Estimated by a model fitted to DFT

## ferroelectric orthorhombic hafnia, defect pair of F incorporated on the O sublattice and Li incorporated on the Hf sublattice
estimated DFT-HSE06 results
association energy (F_O′ + Li_Hf′′′ -> (F_O-Li_Hf)′′′′, positive if bound): 0.42 eV

## wurtzite gallium(III) nitride, defect pair of Ge incorporated on the Ga sublattice and Y incorporated on the Ga sublattice
surrogate DFT-HSE06 results
association energy (Ge_Ga^{•} + Y_Ga^{×} -> (Ge_Ga-Y_Ga)^{•}, positive if bound): 0.06 eV

## 3C-silicon carbide, defect pair of Bi incorporated on the C sublattice and a C-on-Si antisite
surrogate DFT-HSE06 results
association energy (Bi_C^{••} + C_Si^{×} -> (Bi_C-C_Si)^{••}, positive if bound): 1.87 eV